Estimates, from a fitted model

For each compound: ML-estimated fundamental band gap [eV]; ML-estimated modulus of rigidity [GPa]; ML-estimated α_L [10⁻⁶/K]; ML-estimated Debye temperature θ_D [kelvins]
CsGeBiO4: 3.62 20.5 15.2 231
RbBe4SbO7: 5.24 69 11.0 592
Ni0.2Fe0.8SeO4 [Pnma, No. 62]: 2.39 32.7 11.7 376
La3GaCuO7: 2.36 52 9.9 385
Cu3TaTe2S2: 1.90 23.9 11.2 228
barium chromium magnesium oxide (Ba2CrMgO6): 1.57 62 12.8 444
manganese titanium cobalt oxide (Mn0.4TiCo0.6O3): 2.02 69 8.9 544
RuC8O4F12 [P21/c, No. 14]: 3.13 5.0 28.7 199
Gd0.85Er0.15Cd4B3O10: 3.81 38.7 7.8 369
Y3SbS6: 1.89 27.9 12.1 290
cadmium indium mercury telluride (CdIn2Hg4Te8): 0.69 13.9 7.7 138
lutetium ytterbium vanadium oxide (Lu0.1Yb0.9VO4): 3.77 56 5.1 424
potassium tin palladium selenide (K2SnPd3Se6): 1.26 11.2 23.4 160
YbVSe2O8: 2.78 35.4 12.3 341
AgAlSe1.9O0.1: 2.58 17.6 6.5 212
Sr3Bi0.9964B0.0636N0.97O0.05: 0.90 36.9 14.2 258